Properties predicted by machine learning (not first-principles results)

| compound | space group | case | theory | remark | result |
|---|---|---|---|---|---|
| amorphous S81Al19 oxynitride with 23% N | - | - | an ML model of a learned potential | - | density (d) 3.01 g cm⁻³ |
| rhombohedral Pb3Sb3InS8 | R-3m, No. 166 | (0001) slab | ML-r2SCAN+rVV10 | - | workfunction 4.56 eV |
| CoNbF6 | P-1 | (101) surface | ML-r2SCAN+U | - | surface formation energy 0.32 J/m² |
| AlxGa1−xN (x = 0.875)–In0.125Al0.75Ga0.125N heterointerface on AlN(0001) | - | - | ML-HSE06 + SOC | this method failed a lab check | hole barrier from Al0.875Ga0.125N into In0.125Al0.75Ga0.125N -0.43 eV |
| rhombohedral Y2Co3Ru | R-3m, No. 166 | - | ML-DFT-r2SCAN | without LO-TO splitting | highest Γ-point phonon frequency 256 cm-1 |
| Os3Mg on amorphous HfO2 | - | - | ML-DFT-r2SCAN | a learned potential made the glass | unrelaxed W_sep 2.73 J/m² |
| rhombohedral Te4O9 | R-3, No. 148 | F_O | ML-DD-RSH-CAM | further charges may be stable | (1+/0) thermodynamic transition level above the valence band edge 3.46 eV |
| glassy Y0.51Mg0.3Ti0.13Si0.06Ox | - | - | ML-DFT-r2SCAN | a learned potential made the glass | formation energy -3.34 eV per atom |
| Fr2CuHg2Br8 | C2/m | - | ML-DFT-HSE06 | - | predicted electronic band gap 2.27 eV |
| hexagonal boron nitride (BN) | P63mc, No. 186 | Ge_N | ML-r2SCAN with HSE06 band edges | further charges may be stable | acceptor ionization energy (0/1−) 2.93 eV |
| ZnxCd1−xSe (x = 0.6875)–HgxMg1−xS (x = 0.5625) heterointerface on Si0.75Ge0.25(001) | - | - | ML-HSE06 + SOC | this method failed a lab check | hole barrier from Zn0.6875Cd0.3125Se into Hg0.5625Mg0.4375S 0.55 eV |
| amorphous Zr53W36La8Ti3 oxide | - | - | ML-r2SCAN+rVV10 | a learned potential made the glass | formation energy -3.06 eV per atom |
| rhombohedral Cs4SrH6 | R-3c, No. 167 | - | ML-DFT-r2SCAN | - | B0 11.8 GPa |
| monoclinic Tb2Cu2O5 | C2/m, No. 12 | - | ML-r2SCAN and HSE06 | - | static k value 15.0 |
| orthorhombic F4Ag3Al | Pmm2, No. 25 | - | ML-DFT-r2SCAN | - | predicted electronic band gap 0.00 eV |
| amorphous Hf77Zr17La6 oxide | - | - | ML-r2SCAN+rVV10 | a learned potential made the glass | formation energy -3.74 eV per atom |
| Ru(0001) on ZrC(110) (rock salt structure) | - | - | ML-r2SCAN+rVV10 | this method failed a lab check | work of separation 4.83 J/m² |
| YHfOF5 | Pmc21 | - | ML-DFT-r2SCAN | - | ΔHf -3.92 eV per atom |
| glassy silicon yttrium scandium oxynitride (Si0.7Y0.23Sc0.07O1.3N0.367) | - | - | ML-DFT-HSE06 | a learned potential made the glass | predicted Eg including tail states 4.69 eV |
| trigonal Ca18ScGa17Se18S27 | P3m1, No. 156 | As_Se | ML-r2SCAN+rVV10 with HSE06 band edges | further charges may be stable | acceptor ionization energy (0/1−) 0.82 eV |
| hexagonal tin disulfide (SnS2) | P63mc, No. 186 | Rh_Sn | an ML model of the study of a defect (r2SCAN+rVV10, against HSE06's band edges) | further charges may be stable | defect formation energy at mid-gap under the most favorable growth conditions 0.82 eV |
| orthorhombic K3Li2NbGeO7 | Pbca, No. 61 | - | ML-DFT-r2SCAN | - | valence-band hole effective mass 13.1 m0 |
| monoclinic Se3Ga2S6 | C2/c, No. 15 | (11-1) slab, from the bulk band edges | ML-r2SCAN+rVV10 | - | VBM depth below vacuum 5.74 eV |
| ZnTiO3 | P21/c | - | ML-DD-r2SCANH with spin-orbit coupling | - | predicted electronic band gap 5.12 eV |
| rhombohedral Y2Te2S | R-3m, No. 166 | N_Te | ML-DFT-HSE06 | further charges may be stable | acceptor ionization energy (0/1−) 0.03 eV |
| monoclinic Ca8Ge11TiO32 | C2/m, No. 12 | - | ML-DFT-r2SCAN | - | B0 154 GPa |
| TlCaF5·H2O | Cm | - | ML-r2SCAN+rVV10 | - | valence-band hole effective mass 6.3 m0 |
| monoclinic Hf3Sn5O16 | C2, No. 5 | (10-1) slab, from the bulk band edges | ML-DFT-r2SCAN | - | VBM depth below vacuum 7.55 eV |
| CaFe2O4-type strontium yttrium oxide | - | - | ML-DFT-r2SCAN | - | static k value 18.8 |
| tetragonal HfSiO4(101)/tetragonal ZrO2(001) | - | - | ML-r2SCAN+rVV10 with HSE06 band edges | - | hole barrier from HfSiO4 into ZrO2 0.84 eV |
| β-AlInxGa1−xO3 (x = 0.5)–β-Al0.75In0.5Ga0.75O3 heterointerface on β-Ga2O3(010) | - | - | an ML model of a dielectric-dependent hybrid + SOC | this method failed a lab check | electron barrier from β-AlIn0.5Ga0.5O3 into β-Al0.75In0.5Ga0.75O3 -0.08 eV |
| orthorhombic Pb15BeZr16O48 | Imm2, No. 44 | - | ML-DFT-HSE06 | - | predicted electronic band gap 3.80 eV |